Estimated by a model fitted to DFT

With surrogate HSE06, we obtain for an extra Mn atom between lattice sites paired with the Cr_i defect at nearest-neighbour distance in monoclinic ZrO2 a binding energy (positive if they attract) (Cr_i(+1) + Mn_i(0) → Cr_i–Mn_i(+1)) of 0.59 eV.

With ML-HSE06, we obtain for the Li_Ca-Li_Ca complex in fluorite CaF2 a binding energy (positive if they attract) (Li_Ca(-1) + Li_Ca(-1) → Li_Ca–Li_Ca(-2)) of -0.21 eV.

With ML-estimated HSE06, we obtain for the first-neighbour pair formed by the Co_i defect and substitutional Sb on the Al site in 2H-AlN a binding energy of the pair in charge state 0 of 1.01 eV.

With ML-estimated HSE06, we obtain for a complex of Mg in place of one Ge atom and Sn in place of one Ge atom in quartz-type GeO2 a fixed-charge binding energy (q = 0) of 0.54 eV.